{"compound": "Cu5FeRh6O13", "space_group": "Pmn21", "method": "ML-r2SCAN+U and HSE06", "high-frequency dielectric constant ε∞": 7.74}
{"compound": "amorphous Sr46Si32Al22 oxide", "method": "ML-r2SCAN with HSE06's shift", "remark": "a learned potential made the glass; this method failed a lab check", "predicted Tauc bandgap Eg [eV]": 5.66}
{"compound": "Li5MgSnCl9", "space_group": "R3", "method": "ML-r²SCAN", "enthalpy of formation [eV atom⁻¹]": -1.89}
{"compound": "rhombohedral Co₂Ge₃Te₃", "space_group": "R3̄", "system": "temperature: 300", "method": "ML-r2SCAN+rVV10", "direction-averaged phonon thermal conductivity of the isotopically pure crystal at 300 K from the Boltzmann transport equation with r2SCAN [W/(m·K)]": 8.7}
{"compound": "trigonal ZnMgBN", "space_group": "P3̄m1", "system": "(101̄3) surface plane", "method": "ML-r²SCAN", "E_surf [J m-2]": 1.15}
{"compound": "BiMgZnInO6", "space_group": "Pna21", "method": "ML-r²SCAN", "remark": "without LO-TO splitting", "highest phonon wavenumber at q = 0 (without LO–TO splitting) [cm⁻¹]": 661}
{"compound": "trigonal GaMgY₅Si₅", "space_group": "P3̄m1", "method": "ML-OFR2", "predicted electronic band gap [eV]": 0.00}
{"compound": "Sm5Bi3", "space_group": "P63/mcm", "method": "ML-r²SCAN", "remark": "4f levels left out", "predicted electronic band gap [eV]": 0.00}